Surrogate-model predictions

Task: estimate the estimated HSE06 result for Mo on Hf's site next to interstitial Ni in m-HfO2 (remark: shallow levels aren't counted).
Answer: -1/-2 charge-state transition energy above the VBM 5.19 eV

Q: What does ML-HSE06 give for F replacing an O atom next to Te in place of one O atom in α-quartz SiO2 (remark: shallow levels aren't counted)?
A: The +2/+1 thermodynamic level below the CBM is 6.97 eV.

Q: What does estimated r2SCAN give for the 0 state of substitutional Ru on the Si sublattice diffusing with a Si vacancy in SiC in P63mc (4H)?
A: The energy barrier for diffusion (excluding formation) is 4.72 eV.

Task: estimate the surrogate HSE06 result for the V_C-Cr_i complex in diamond.
Answer: pair binding energy (v_C(-1) + Cr_i(0) → v_C–Cr_i(-1)) 8.33 eV

Q: What does surrogate HSE06 give for Zn on Zr's site next to interstitial F in m-ZrO2?
A: The binding energy (positive if they attract) (Fermi level at the conduction band's bottom) is -0.03 eV.

Q: What does estimated HSE06 give for the nearest-neighbour pair of a single Au atom replacing Ge and Ga at a site normally held by Ge in diamond-cubic Ge in Fd-3m?
A: The binding energy (attraction positive) for Au_Ge(0) + Ga_Ge(-1) + h⁺ → Au_Ge–Ga_Ge(0) is 0.51 eV.

Q: What does estimated r2SCAN give for O-site Se with an adjacent O vacancy, q = +2 in TiO2 in P42/mnm (rutile)?
A: The migration barrier is 1.92 eV.

Q: What does ML-predicted HSE06 give for a complex of Sr on the W site and vanadium in an interstitial position in tungstenite (WS2) in P6_3/mmc (remark: shallow levels aren't counted)?
A: The acceptor level (0/-) above E_v is 1.4 eV.